- Ba4Ho3Ga4Pd in P63/m, No. 176: ML-r2SCAN+rVV10 energy of formation -0.47 eV/atom
- La2Ni3ZnSn4 in P-4m2, No. 115: ML-DFT (r2SCAN) energy of formation -0.57 eV/atom
- Ga3InSb4 in I-42m, No. 121: ML-DFT (r2SCAN) energy of formation -0.20 eV/atom
- Cs3PuCl7 in P63: ML-r2SCAN+rVV10 energy of formation -2.31 eV/atom
- Ba2AsGa7 in P-4m2: ML-DFT (r2SCAN) energy of formation -0.53 eV/atom
- Pt2HfS6 in Pnnm, No. 58: ML-DFT (r2SCAN) energy of formation -0.87 eV/atom
- Zr4As2CN in P-3m1, No. 164: ML-DFT (r2SCAN) energy of formation -1.33 eV/atom
- Ag3MnSr3Se8 in R-3m, No. 166: ML-DFT (r2SCAN) energy of formation -1.06 eV/atom
- Er8SiNi11SbP6 in Fm-3m, No. 225: ML-DFT (r2SCAN) energy of formation -1.04 eV/atom
- Cs2LiSc3F12 in R-3m, No. 166: ML-DFT (r2SCAN) energy of formation -3.86 eV/atom
- SrLa2S2F4 in I4/mmm: ML-r2SCAN+rVV10 energy of formation -3.74 eV/atom
- Cs4AgAuP2 in C2/m, No. 12: ML-r2SCAN+rVV10 energy of formation -0.49 eV/atom
- SrIn2As2O7 in Pba2, No. 32: ML-r2SCAN+U energy of formation -1.93 eV/atom
- SrTl6In3Ge2Rh2 in Cmme: ML-DFT (r2SCAN) energy of formation -0.21 eV/atom
- AgZnIn4 in I422, No. 97: ML-DFT (r2SCAN) energy of formation 0.03 eV/atom
- Sr2PtCu3Ga4 in P-4m2, No. 115: ML-DFT (r2SCAN) energy of formation -0.45 eV/atom